Estimates, from a fitted model

For each compound: ML-estimated Debye characteristic temperature [K]; ML-estimated linear thermal expansion coefficient [10⁻⁶ K⁻¹]; ML-estimated highest zone-center phonon frequency [cm⁻¹]
K2PtN2 = 240 26.5 1042
TiMn0.38Ge2.62 = 430 14.3 296
Gd2Si17 (R-3m) = 470 8.7 475
LaCo8.1Si4.9 = 500 10.8 437
LaOs2Ir3 = 250 5.9 247
Cd0.8Sn0.2 = 130 29.7 115
CCr6Mn6 (Fd-3m) = 480 15.1 523
MgCo0.07Ni1.93As2 (I4/mmm) = 300 16.3 305